Machine-learning estimates, not calculations

| Compound | Functional | Remark | Work of separation [J/m^2] |
|---|---|---|---|
| film of Ta$_{4}$AlC$_{3}$(0001) (P6$_{3}$/mmc) on KMgF$_{3}$(100) (Pm-3m) | surrogate r2SCAN+rVV10 | this method failed a lab check: work of separation | 0.78 |
| film of RuSb$_{2}$(110) (Pnnm) on NbRuSb(100) (F-43m) | surrogate r2SCAN+rVV10 | - | 1.81 |
| Mo(110) on TaB(101) (CrB structure) | surrogate r2SCAN+rVV10 | this method has passed no lab check, and failed one on pairs that react | 4.64 |
| P63/mmc Ti2InN(10-10) on P-3m1 Ti2O(10-10) | surrogate r2SCAN+rVV10 | - | 3.49 |